formula  symmetry  method  result
MgGa3SnP5  #20  ML-HSE06  optical dielectric constant 8.6
Cu3TaTe4  #42  ML-r2SCAN and r2SCAN+rVV10  optical dielectric constant 9.6
PbTiO3  Pm-3m  ML-r2SCAN  electronic part of the relative permittivity at the r²SCAN level 7.70
YFe3O6  Pnma  ML-HSE06, on the structure from r2SCAN  ε∞ (HSE06) 5.46
Si5B24  #182  ML-HSE06  optical dielectric constant 9.3
La2ScNbIn2O10  Cm  ML-HSE06  optical dielectric constant 4.19
Ca2VCrO6  P-1  ML-r2SCAN+U and HSE06  optical dielectric constant 6.11
Ba2PtZrO6  #225  ML-r2SCAN  electronic part of the relative permittivity at the r²SCAN level 5.54
ordered Al2CSe0.5S0.5  #4  ML-r2SCAN and r2SCAN+rVV10  optical dielectric constant 6.19
KLuMg6S8  #164  ML-r2SCAN and r2SCAN+rVV10  optical dielectric constant 4.19
Mg2Pa4MnGa2O13  #2  ML-r2SCAN  optical dielectric constant 5.96
Ca6Si2Po3Te4  P21  ML-r2SCAN  electronic part of the relative permittivity at the r²SCAN level 7.68
MgIn2O4  #12  ML-HSE06, on the structure from r2SCAN  ε∞ (HSE06) 3.64
K4Na2Fe9Cl24  #2  ML-HSE06  optical dielectric constant 2.93
Ba2Bi2Si4O13  C2/c  ML-r2SCAN  optical dielectric constant 3.37
ordered SrSn0.5Ge0.5Te2  #214  ML-r2SCAN and r2SCAN+rVV10  optical dielectric constant 11.3
BaAl2Te2S2  #66  ML-HSE06  optical dielectric constant 4.98
Y7HoThGeO16  #224  ML-HSE06  optical dielectric constant 3.83
Y3In11Te2O18  #194  ML-r2SCAN  electronic part of the relative permittivity at the r²SCAN level 5.42
Re2O7  #11  ML-r2SCAN  optical dielectric constant 3.67
LaMg2TaO6  #4  ML-HSE06  optical dielectric constant 3.81
Ti3WO6(PO4)2  #1  ML-r2SCAN  optical dielectric constant 4.19
CaO3  #41  ML-r2SCAN  optical dielectric constant 2.94
CaLaCrTiO6  #7  ML-HSE06, on the structure from r2SCAN+U  optical dielectric constant 4.95